* Mn in Ag at 800 K: ML-r2SCAN meta-GGA free energy of grain boundary segregation -0.01 eV
* solid solution of osmium in nickel at a temperature of 500 K: ML-r2SCAN meta-GGA free energy of grain boundary segregation -0.16 eV